At the ML-DFT (r2SCAN) level, the crystalline Zr₃ScN₄–amorphous hafnium oxide interface (remark: a learned potential made the glass) shows a work of separation with slabs frozen at the interface geometry of 2.16 J/m².